| Compound | Functional | Electron barrier [eV] |
|---|---|---|
| Sn(100) on MgTiO3(0001) (ilmenite structure) | ML-r2SCAN+rVV10 with HSE06 band edges | 1.94 |
| Y₂Si₂O₇(110) (thortveitite structure) covered by In(101) | ML-r2SCAN+rVV10 with HSE06 band edges | 2.24 |
| Ti(0001) on Sc2Si2O7(111) (thortveitite structure) | ML-r2SCAN+rVV10 with HSE06 band edges | 1.60 |
| TiN(001) on Al2O3(100) (β-gallia structure) | ML-r2SCAN+rVV10 with HSE06 band edges | 1.46 |
| Y₂Si₂O₇(110) (thortveitite structure) covered by Os(0001) | ML-r2SCAN+rVV10 with HSE06 band edges | 2.64 |
| Al(001) on CeO2(111) (fluorite structure) | ML-r2SCAN+rVV10 with HSE06 band edges | 0.71 |
| Ta₂O₅(110) (B-type pentoxide structure) covered by Au(111) | ML-r2SCAN+rVV10 with HSE06 band edges | 2.71 |
| MgGa₂O₄(001) (spinel structure) covered by CoAl(110) | ML-r2SCAN+rVV10 with HSE06 band edges | 1.36 |
| Sn(100) on CeO2(110) (fluorite structure) | ML-r2SCAN+rVV10 with HSE06 band edges | 0.84 |
| Ir(111) on SrHfO3(001) (orthorhombic perovskite structure) | ML-r2SCAN+rVV10 with HSE06 band edges | 2.63 |
| Pb(001) on YF3(010) (β-YF3 structure) | ML-r2SCAN+rVV10 with HSE06 band edges | 3.46 |
| PbO(001) (litharge structure) covered by Cr(110) | ML-r2SCAN+rVV10 with HSE06 band edges | 0.54 |
| Au(001) on Na2O(110) (antifluorite structure) | ML-r2SCAN+rVV10 with HSE06 band edges | 1.60 |
| Zn(0001) on ThO2(110) (fluorite structure) | ML-r2SCAN+rVV10 with HSE06 band edges | 2.75 |
| Sr-terminated SrHfO₃(010) (orthorhombic perovskite structure) covered by V(110) | ML-r2SCAN+rVV10 with HSE06 band edges | 1.26 |
| Au(111) on Y2O3(110) (bixbyite structure) | ML-r2SCAN+rVV10 with HSE06 band edges | 3.31 |
| CaWO₄(112) (scheelite structure) covered by Y(0001) | ML-r2SCAN+rVV10 with HSE06 band edges | 0.86 |
| SnO₂(101) (rutile structure) covered by NiAl(110) | ML-r2SCAN+rVV10 with HSE06 band edges | -0.22 |
| RuAl(110) on Mg-ended KMgF3(001) (cubic perovskite structure) | ML-r2SCAN+rVV10 with HSE06 band edges | 4.43 |
| BeAl₂O₄(101) (olivine structure) covered by Zn(0001) | ML-r2SCAN+rVV10 with HSE06 band edges | 4.16 |
| Cu(001) on K-ended KMgF3(001) (cubic perovskite structure) | ML-r2SCAN+rVV10 with HSE06 band edges | 5.56 |
| CaCO₃(10−14) (calcite structure) covered by W(110) | ML-r2SCAN+rVV10 with HSE06 band edges | 3.24 |
| CaTiO₃(001) (orthorhombic perovskite structure) covered by Pd(111) | ML-r2SCAN+rVV10 with HSE06 band edges | 0.75 |
| Ce(001) on CaF2(110) (fluorite structure) | ML-r2SCAN+rVV10 with HSE06 band edges | 2.33 |
| Al₂O₃(11−20) (corundum structure) covered by RuAl(110) | ML-r2SCAN+rVV10 with HSE06 band edges | 3.40 |
| SnO₂(101) (rutile structure) covered by Fe(110) | ML-r2SCAN+rVV10 with HSE06 band edges | -0.20 |
| Ca-terminated CaTiO₃(010) (orthorhombic perovskite structure) covered by Ti(0001) | ML-r2SCAN+rVV10 with HSE06 band edges | 0.20 |
| AlF₃(10−10) (rhombohedral trifluoride structure) covered by Ru(0001) | ML-r2SCAN+rVV10 with HSE06 band edges | 2.78 |
| Al₂O₃(01−12) (corundum structure) covered by Ce(001) | ML-r2SCAN+rVV10 with HSE06 band edges | 3.10 |
| LiAlO₂(100) (γ-LiAlO2 structure) covered by CuZn(110) | ML-r2SCAN+rVV10 with HSE06 band edges | 2.64 |
| MgCO₃(10−14) (calcite structure) covered by Tl(0001) | ML-r2SCAN+rVV10 with HSE06 band edges | 2.10 |
| ZrO₂(−111) (baddeleyite structure) covered by Pt₃Sn(111) | ML-r2SCAN+rVV10 with HSE06 band edges | 2.02 |